This document contains no calculations or measurements, only machine-learned estimates of what each named method would give. Some random noise has been added.

The surrogate HSE prediction for the incremental binding energy (separate cluster and interstitial minus the combined complex, all neutral) of diamond cubic Si containing the zirconium interstitial attached to a vacancy whose nearest neighbours include three P is about 3.1 eV.
The value we adopt for the surrogate r²SCAN relaxed work of separation of the Cr (110)/NbB (111) junction incorporating hydrogen at a coverage of 0.20 ML (remark: not checked against measurements) is about 4.6 J m⁻².
For the neutral-interstitial binding energy of the defect in diamond cubic Si made by adding an extra titanium atom between lattice sites to a single Be2V defect, surrogate HSE yields 2.15 eV.
The surrogate r2SCAN+rVV10 functional places the relaxed work of adhesion for the Ru (0001)/tungsten carbide-type TaN (10-10) interface with an amount of silicon equivalent to 0.40 ML (remark: this method has passed no lab check, and failed one on pairs that react) at 2.90 J m⁻².
We consider the 1NN complex of a single phosphorus atom replacing Se with substitutional silver on the Mo site in single-layer MoSe2 (remark: all defects neutral), for which the surrogate HSE pairwise binding energy is 0.9 eV.
In surrogate HSE, the interstitial detachment energy (cost of moving the added interstitial far from the cluster, all species neutral) associated with an interstitial niobium atom bound to a dopant-vacancy complex of composition Ga2V in Ge is 2.5 eV.
The surrogate r²SCAN result for the solute segregation energy (energy with the dopant at its preferred interface site less that with it in the semiconductor) of gallium substituting for Si at the interface of Si (110) with an overlayer of RhO2 (relaxed from COD 1538934) (remark: an idealized interface) is -1.0 eV.
In the surrogate r2SCAN+rVV10 description of a film of Be (0001) on B-terminated NbB2 (0001) with phosphorus at an areal density of 1.7 nm^-2 at the interface (remark: this method has passed no lab check, and failed one on pairs that react), the relaxed work of separation is 1.3 J m⁻².
Checked the surrogate r²SCAN segregation energy for substitutional zinc at the plane of contact between Al and Si (111) (remark: an idealized interface) and got -1.79 eV.
The value we adopt for the surrogate HSE E_b (positive means attraction) for neutral defects of Ga on B's site next to P on N's site in h-BN (P63/mmc) is 1.7 eV.
The value we adopt for the surrogate r²SCAN segregation energy (dopant energy at the best interface site minus that inside the semiconductor) of arsenic occupying one Si site at the boundary between Si (001) and a film of ScRh3 (remark: an idealized interface) is -1.07 eV.
